Estimates from a network trained on simulations for materials that may not exist (not simulated directly)

- Hf₂Pd₂AlBi (I4̄2d, No. 122): ML-r²SCAN electron density of states mass 0.89 m_e
- GdBr₂ClO₆ (Cc, No. 9): ML-r2SCAN+rVV10 electron density of states mass 10.3 m_e
- Na₂MnO₂ (C2/c, No. 15): ML-r²SCAN electron density of states mass 0.42 m_e
- Ca₆HfO₈ (C2/c, No. 15): ML-r²SCAN electron density of states mass 1.05 m_e
- SrOs₂O₆ (P3̄1m, No. 162): ML-r²SCAN electron density of states mass 6.5 m_e
- K₂YNpO₆ (Fm3̄m, No. 225): ML-r²SCAN electron density of states mass 43 m_e
- SbCl (Pa3̄, No. 205): ML-r²SCAN electron density of states mass 1.28 m_e
- CsNb₄Br₁₁ (Pmma, No. 51): ML-r2SCAN+rVV10 electron density of states mass 4.9 m_e
- CsNaLiCeBr₆ (P2₁/m, No. 11): ML-r2SCAN+U electron density of states mass 29 m_e
- CsCoInF₆ (Pm, No. 6): ML-r2SCAN+U electron density of states mass 0.57 m_e
- CaBiTi(VO₄)₃ (R3c, No. 161): ML-r²SCAN electron density of states mass 6.2 m_e
- SmPS4 (Pmc21): ML-r²SCAN electron density of states mass 2.30 m_e
- AlPSe₄ (P4/mmm, No. 123): ML-r2SCAN+rVV10 electron density of states mass 0.78 m_e
- Cs₃Sc₂RhO₆ (C2/m, No. 12): ML-r²SCAN electron density of states mass 5.2 m_e
- Tl₄USe₄ (C2/m, No. 12): ML-r2SCAN+rVV10 electron density of states mass 5.0 m_e
- CsCrVCl₆ (P312, No. 149): ML-r2SCAN+U+rVV10 electron density of states mass 7.1 m_e
- RbTlSiTe₂S (Pbca, No. 61): ML-r2SCAN+rVV10 electron density of states mass 1.56 m_e
- Rb₄La₃BiS₈ (R3̄m, No. 166): ML-r2SCAN+rVV10 electron density of states mass 1.28 m_e
- HfMoIr₃W₃O₁₆ (C2, No. 5): ML-r2SCAN+U electron density of states mass 5.0 m_e
- RbCrAs₂S₆ (Fdd2, No. 43): ML-r2SCAN+rVV10 electron density of states mass 5.0 m_e
- C15H11NO3S (P-1): ML-r2SCAN+rVV10 electron density of states mass 7.5 m_e
- Tl₂CrNb₂O₈ (P321, No. 150): ML-r2SCAN+U electron density of states mass 4.9 m_e
- Li₃CeY₂O₆ (P2₁, No. 4): ML-r2SCAN+U electron density of states mass 2.21 m_e
- Mn₃Co₃Ge₄O₁₈ (P1̄, No. 2): ML-r2SCAN+U electron density of states mass 4.9 m_e